Predictions of a model fitted to DFT for known or invented materials

ML-r2SCAN gives InNd5S8 [I-4, tetragonal] a low-frequency dielectric constant of 30.5.
ML-HSE06 gives a MoBiO4Cl(100) slab [C2/m, monoclinic] (from the bulk band edges) an IP of 8.95 eV.
ML-r2SCAN gives BiInNi2Zr2 [I-42d, tetragonal] an electron effective mass of 0.68 m_e.
ML-r2SCAN predicts that amorphous Co69P31 (remark: a learned potential made the glass) has a formation energy relative to the pure elements of -0.23 eV per atom.
ML-r2SCAN with hybrid band edges predicts that amorphous B2Ba2O5 on Ga2AsP (remark: a learned potential made the glass; this method failed a lab check) has a conduction-edge offset (B2Ba2O5 minus Ga2AsP) of 1.68 eV.
ML-r2SCAN predicts that a GaInTi3(100) slab [Pm-3m, cubic] has a meta-GGA (r2SCAN) adsorption energy for *H of -1.01 eV.
ML-r2SCAN gives an IrPdHf(101) slab [Imma, orthorhombic] a work function φ of 3.87 eV.
ML-r2SCAN gives a GaRu4Ti3(0001) slab [R-3m, rhombohedral] a γ_surf of 2.65 J m⁻².
ML-r2SCAN predicts that TaYNaRbSe5 [P4/nmm, tetragonal] (remark: without LO-TO splitting) has an ω_max(Γ) of 285 cm⁻¹.
ML-r2SCAN+rVV10 predicts that BiNi2O6Cl [Cmcm, orthorhombic] has a shear modulus of 46.8 GPa.
ML-r2SCAN predicts that KZr2O2N [R-3m] has a shear modulus of 85 GPa.
ML-r2SCAN gives NbTaKCsO6 [I-4, tetragonal] a low-frequency dielectric constant of 37.4.
ML-LDA predicts that YHf3N2 [P63/mmc] has an E_f of -1.36 eV per atom.
ML-r2SCAN+rVV10 with HSE06 band edges predicts that F-43m GaP(110) on P63/mmc InGaO3(0001) has a VBM of GaP relative to InGaO3 of 2.72 eV.
ML-r2SCAN+rVV10 predicts that bilayer BiOI (remark: this method failed a lab check) has a separation work of 0.270 J m⁻².
ML-r2SCAN+rVV10 predicts that the GaP (111)B [F-43m]/In4Te3 (010) [Pnnm] interface (remark: this method failed a lab check) has an interface separation energy of 0.65 J m⁻².
ML-HSE06 with spin–orbit coupling predicts that the interface of InxAl1−xN (x = 0.1875) with InxGa1−xN (x = 0.25), pseudomorphic on GaN(0001) (remark: this method failed a lab check) has a CBM of In0.25Ga0.75N relative to In0.1875Al0.8125N of -0.98 eV.
ML-HSE06 gives Ca3Rb2CsBr3Cl6 [P4mm, tetragonal] a predicted band-gap energy of 6.01 eV.
ML-r2SCAN+rVV10 predicts that the K (110)–K2NiF4-type Sr2TiO4 (001) interface (remark: this method failed a lab check) has a work of interfacial separation per unit area of 0.37 J m⁻².
ML-RPBE gives the (110) surface of Ni5Pd3 [Immm] an E_ads(O) from RPBE of 0.40 eV.
ML-r2SCAN gives GaNi3Sc3 [Cmcm, orthorhombic] a free-carrier plasma frequency of 3.21 eV.
ML-r2SCAN+rVV10 with HSE06 band edges gives a BeTe (110) [F-43m]/Rb2Se (110) [Fm-3m] junction a VBM of BeTe relative to Rb2Se of 1.06 eV.
ML-r2SCAN with hybrid band edges gives the Si0.8Hf0.2O1.71N0.19/4H-SiC insulator-semiconductor interface (remark: a learned potential made the glass; this method failed a lab check) a conduction-edge offset (Si0.8Hf0.2O1.71N0.19 minus 4H-SiC) of 2.35 eV.
ML-r2SCAN with HSE06's shift gives amorphous Ge19Sb15Te36Se30 (remark: a learned potential made the glass; this method failed a lab check) a predicted Tauc-plot optical bandgap of 0.93 eV.